{"formula": "Cu₄ZrSe₄", "sg": "P4̄3m", "case": "(210) facet, from the bulk band edges", "xc": "ML-r2SCAN meta-GGA", "electron affinity χ [eV]": 3.54}
{"formula": "Nb₂SnP₆O₂₂", "sg": "Cmcm", "xc": "ML-r2SCAN meta-GGA", "vib. free energy (600 K) [meV atom⁻¹]": 2}
{"formula": "CuCr₂O₅", "sg": "C2/c", "xc": "ML-r2SCAN+U and HSE06", "highest LO frequency of the IR-active modes [cm-1]": 799}
{"formula": "Y₂MgZn₄Ga₃", "sg": "P4̄m2", "xc": "ML-r2SCAN meta-GGA", "L*": 78.3}